Machine-learning estimates, not calculations

formula; functional; remark; ideal work of separation [J m⁻²]
C2/c Cu6Sn5(100) on P2/c MgWO4(110); ML-r2SCAN+rVV10; this method failed a lab check: work of separation; 0.58
NbAs(001) [I4_1md] on BaNbO3(100) [Pm-3m]; ML-r2SCAN+rVV10; -; 3.04
ScSe(100) [Fm-3m] on Ti3AlC2(0001) [P6_3/mmc]; ML-r2SCAN+rVV10; -; 2.49
Ni3C(10-14) [R-3c] on ZnS(110) [F-43m]; ML-r2SCAN+rVV10; this method failed a lab check: work of separation; 2.02
YRh2(110) [Fd-3m] on Bi4Se3(0001) [R-3m]; ML-r2SCAN+rVV10; -; 1.99
P63/mmc C(0001) on Pna21 MgSiN2(120); ML-r2SCAN+rVV10; this method failed a lab check: work of separation; 0.45
RuAl(110) on ZnO(10−10) (wurtzite structure); ML-r2SCAN+rVV10; this method failed a lab check: a work of adhesion's change between two substrates; 1.92
Pnma GeS(100) on P63/mmc CuAlO2(10-10); ML-r2SCAN+rVV10; -; 0.41
Sn(100) [I4_1/amd] on TaRu(101) [P4/mmm]; ML-r2SCAN+rVV10; -; 2.86
LaMg3(100) [Fm-3m] on Ge2Sb2Te5(0001) [P-3m1]; ML-r2SCAN+rVV10; this method failed a lab check: work of separation; 1.88
C2/m CoGe(110) on Pm-3m LuPd(110); ML-r2SCAN+rVV10; -; 2.91
TiGa3(112) [I4/mmm] on TaN(10-11) [P-62m]; ML-r2SCAN+rVV10; -; 2.89
Pnma SrHfO3(010) on I-4 ZnGa2Se4(001); ML-r2SCAN+rVV10; -; 1.28
Pm-3n V3Sb(111) on P-3m1 Zr5Te6(10-10); ML-r2SCAN+rVV10; -; 2.5
TiH2(101) [I4/mmm] on Zr2Ni(110) [I4/mcm]; ML-r2SCAN+rVV10; -; 2.65
R-3m CsICl2(01-12) on Fd-3m Si(110); ML-r2SCAN+rVV10; -; 1.5
TaSb2(20-1) [C2/m] on ZnPtF6(01-12) [R-3]; ML-r2SCAN+rVV10; this method failed a lab check: work of separation; 0.69
Ni(110) [Fm-3m] on 4H SiC(10-10); ML-r2SCAN+rVV10; this method failed a lab check: work of separation; 3.72
Ir4Si5(001) [P2_1/m] on Ta2AlC(0001) [P6_3/mmc]; ML-r2SCAN+rVV10; -; 4.56
Pm-3m TbZn(100) on P63/mcm Ti5Si3(10-10); ML-r2SCAN+rVV10; -; 3.32
BiOF(001) [P4/nmm] on AgScSe2(10-14) [P-3m1]; ML-r2SCAN+rVV10; -; 0.63
Pt(001) on a baddeleyite-type ZrO2(111) substrate; ML-r2SCAN+rVV10; this method failed a lab check: a work of adhesion's change between two substrates; 1.34
Ti5Si4(101) [P4_12_12] on RbBr(100) [Fm-3m]; ML-r2SCAN+rVV10; this method failed a lab check: work of separation; 0.56
GaN(11-20) [P6_3mc] on LaNbO4(010) [C2/c]; ML-r2SCAN+rVV10; -; 1.73
NdB6(111) [Pm-3m] on BaNb7O9(001) [P4/mmm]; ML-r2SCAN+rVV10; -; 1.06
ScNi2(110) [Fd-3m] on PtSb(10-11) [P6_3/mmc]; ML-r2SCAN+rVV10; -; 3.38
YSi2(11-20) [P6/mmm] on Ta2GaC(0001) [P6_3/mmc]; ML-r2SCAN+rVV10; -; 3.4
Pm-3n Nb3Sn(100) on Fm-3m YB12(100); ML-r2SCAN+rVV10; -; 5.13
InTe(100) [Fm-3m] on LaPb3(100) [Pm-3m]; ML-r2SCAN+rVV10; -; 1.17
Pt2Si(100) [I4/mmm] on V3Ge(110) [Pm-3n]; ML-r2SCAN+rVV10; -; 4.66
NbC(100) [Fm-3m] on ZnF2(100) [P4_2/mnm]; ML-r2SCAN+rVV10; this method failed a lab check: work of separation; 1.26
CoPt(101) [P4/mmm] on LaSn3(111) [Pm-3m]; ML-r2SCAN+rVV10; -; 2.74